Estimates, from a fitted model

Columns: ML-estimated band gap [eV]; ML-estimated Young's modulus [GPa]; ML-estimated highest phonon frequency [meV]
Sn0.1Pb0.91Se0.9S0.09 is 0.17, 66, 8.60
Bi2Ir1.2Os0.8O7 is 0.43, 183, 90.7
K2ZnS1.85Se0.15 is 3.60, 33.5, 41.0
Ca0.9Ba0.1F2 is 11.04, 97, 46.3
Ti0.1Fe2.9O4 (Fd-3m) is 1.25, 154, 80.3
Si0.92Ge0.08Ru is 0.33, 280, 55.4
K3Hf2P5S18 is 2.80, 26.7, 73.9
Nd2ZnB2IrO9 is 2.20, 149, 146
Sr2MgO3Cl is 4.53, 110, 72.5
SrPrTl2CrO5 is 1.63, 121, 75.6
Li2Hg3S4 is 2.15, 45.3, 48.8
LiCdGaO3 is 3.71, 99, 83.3
Cs2Si2Hg3Se8 is 2.31, 26.3, 58.4
TlCeTe2 is 1.14, 44.5, 17.0
CsAlSe2 is 3.70, 17.9, 51.0
triclinic Co0.08Fe6.92As6O24 (P-1, no. 2) is 1.34, 114, 114